ML estimates (not calculations):

Li₂MoCl₆ (R3̄m) was studied in ML-HSE06, where its estimated band-gap energy equals 1.29 eV. Within ML-DD-r2SCANH with spin-orbit coupling, Ti(NH₃)₂(CH₄)F₄·H₂O (P1) is found to have an estimated band-gap energy of 8.26 eV. Within ML-HSE06, Ca₄V₄Ag₃Te₁₃ (P1̄) is found to have an estimated band-gap energy of 0.00 eV. AcAsO₄ (P4/mbm) was studied in ML-HSE06, where its estimated band-gap energy equals 5.65 eV. LiCa₂NO (P4/mmm) was studied in ML-HSE06, where its estimated band-gap energy equals 1.82 eV. Na₃SnNb₂Te₆ (C2/m) was studied in ML-HSE06, where its estimated band-gap energy equals 0.00 eV. Within ML-HSE06, CaY₄Se₅ (R3̄m) is found to have an estimated band-gap energy of 0.00 eV. Ba₈Sc₄Ga₄Te₅S₁₅ (Pm) was studied in ML-HSE06, where its estimated band-gap energy equals 1.73 eV.